Output of a DFT surrogate for possibly hypothetical materials (not simulated directly).

Calculations on CaRhPdP2(001) surface [I-4m2] with ML-r²SCAN yield a work function φ of 2.36 eV.